Estimates, from a fitted model

# ML-estimated elastic constant C11 [GPa]; ML-estimated thermal expansion coefficient [ppm/K]; ML-estimated volume per atom V₀ [Å³]
K3AsBr2O9, 47.4 45.6 16.70
SrRb$_{6}$Si$_{3}$BrF$_{19}$, 45.7 31.6 17.35
potassium metagermanate (K$_{2}$GeO$_{3}$), 79 20.0 17.18
V$_{0.95}$Pd$_{0.05}$, 246 8.5 13.80
CrHgBr$_{4}$, 33.8 29.0 28.8
CrCoO$_{2}$, 266 8.6 10.19
FS$_{2}$, 14.8 33.3 20.9
Ni$_{0.05}$Fe$_{1.95}$C$_{3}$, 382 9.8 8.55
Cu$_{2}$H$_{3}$I$_{3}$Br$_{4}$, 25.4 26.3 25.6
Mg2Co15Ge13, 272 11.9 13.05
Zn$_{0.1}$Ba$_{0.9}$IF, 57 25.5 28.6
SrLiF$_{3}$, 132 26.3 11.68
Hf$_{0.98}$Nb$_{0.02}$C$_{0.964}$, 511 7.2 12.75
Na$_{1.14}$Mn$_{1.7202}$Al$_{4.74}$Ge$_{1.23}$Pb$_{0.1098}$O$_{12}$, 176 7.0 12.07
C(WO$_{4}$)$_{2}$, 165 9.3 13.49
NiAg, 188 15.3 13.91